Machine-learning estimates for materials that may not exist:

Formula	Symmetry	System	Functional	Remark	Result
Sc5CuAl4	P4/mmm, No. 123	-	ML-r2SCAN	-	E_form (SOC) -0.43 eV/atom
NiS2	Pnnm, No. 58	-	ML-r2SCAN	-	lattice contribution to the permittivity ε_latt 1.48
Sr4Al6O13	I-43m	-	ML-r2SCAN	-	vibrational contribution to the free energy at 600 K -38 meV atom⁻¹
Cu4CdZnGe2S8	P-42m, No. 111	-	ML-r2SCAN	-	estimated E_g^SOC 0.67 eV
AlTaO4	Pbcn	-	ML-r2SCAN	-	sum of IR intensities 8122 km/mol
Pd2AuPt3	P4/mmm, No. 123	-	ML-r2SCAN	-	optical absorption per unit volume of a small spherical particle in water between 700 and 1350 nm 2.47 μm²/μm³
MnTeP4O12	C2	-	ML-r²SCAN+U and HSE06	-	highest piezoelectric harvester figure of merit 2.37 GPa
YRh2Al9	I41/amd, No. 141	-	ML-r2SCAN	-	density of electronic states at ε_F 0.387 per eV per atom
Zr4AsIr2	R-3m, No. 166	-	ML-r2SCAN	-	ρ 9.8 g/cm^3
RaSr(O2)2	C2/m	-	ML-r²SCANh	-	net spin moment 0.000 μ_B/atom
La2Y3Ti5Pd30	Imma, No. 74	-	ML-r2SCAN	-	E 152 GPa
GdCu2InO4	P-3m1, No. 164	-	ML-r2SCAN	-	gap to the next-higher conduction band 2.53 eV
Sc6WO12	R-3, No. 148	neutral vacancy on the Sc sublattice, Sc-rich growth conditions	ML-r2SCAN	-	unrelaxed defect formation energy 15.4 eV
Y6Ta2TlTeS5	P-62m, No. 189	-	ML-r2SCAN	probably metallic, and in good metals electrons carry most of the heat	κ_ph,min 0.712 W/m·K
SnF2	Im-3, No. 204	-	ML-r²SCAN+rVV10	-	estimated derivative of the band gap with respect to ln V 2.11 eV
MgIn2Ge	P4mm, No. 99	-	ML-r2SCAN	-	reflectivity at 650 nm 82.4 %